- Al6CuMn5 (Cmmm): ML-r2SCAN meta-GGA product of electrical resistivity ρ and carrier mean free path λ 19.4 ×10⁻¹⁶ Ω m²
- CoAu2Zn5 (I4/mmm): ML-r2SCAN meta-GGA product of electrical resistivity ρ and carrier mean free path λ 15.3 ×10⁻¹⁶ Ω m²
- MgSr4Ag (P21/m): ML-r2SCAN meta-GGA product of electrical resistivity ρ and carrier mean free path λ 29.3 ×10⁻¹⁶ Ω m²
- Ni12ZnP3 (P4/mmm): ML-r2SCAN meta-GGA product of electrical resistivity ρ and carrier mean free path λ 23.2 ×10⁻¹⁶ Ω m²
- Zr2Rh2In3 (R-3m): ML-r2SCAN meta-GGA product of electrical resistivity ρ and carrier mean free path λ 20.6 ×10⁻¹⁶ Ω m²
- Zr2Pt (Fm-3m): ML-r2SCAN meta-GGA product of electrical resistivity ρ and carrier mean free path λ 18.6 ×10⁻¹⁶ Ω m²
- Ti2Al18Fe3Cu8Si12 (R-3m): ML-r2SCAN meta-GGA product of electrical resistivity ρ and carrier mean free path λ 40.4 ×10⁻¹⁶ Ω m²
- Sc3RhAg2 (Cmmm): ML-r2SCAN meta-GGA product of electrical resistivity ρ and carrier mean free path λ 11.5 ×10⁻¹⁶ Ω m²
- FeGa2Sn (P4/mmm): ML-r2SCAN meta-GGA product of electrical resistivity ρ and carrier mean free path λ 15.1 ×10⁻¹⁶ Ω m²
- LaIrSi (P213): ML-r2SCAN meta-GGA product of electrical resistivity ρ and carrier mean free path λ 35.3 ×10⁻¹⁶ Ω m²
- TiTbW2 (Fm-3m): ML-r2SCAN meta-GGA product of electrical resistivity ρ and carrier mean free path λ 7.3 ×10⁻¹⁶ Ω m²
- La3In2Zn2 (C2/m): ML-r2SCAN meta-GGA product of electrical resistivity ρ and carrier mean free path λ 26.2 ×10⁻¹⁶ Ω m²
- Ti3Cr9Pd8Se8 (P4mm): ML-r2SCAN meta-GGA product of electrical resistivity ρ and carrier mean free path λ 41.3 ×10⁻¹⁶ Ω m²
- Sc3NbO (I4/mcm): ML-r2SCAN meta-GGA product of electrical resistivity ρ and carrier mean free path λ 19.7 ×10⁻¹⁶ Ω m²
- MgAu2 (I4/mmm): ML-r2SCAN meta-GGA product of electrical resistivity ρ and carrier mean free path λ 9.8 ×10⁻¹⁶ Ω m²
- LaAl2Si2 (I4/mmm): ML-r2SCAN meta-GGA product of electrical resistivity ρ and carrier mean free path λ 12.9 ×10⁻¹⁶ Ω m²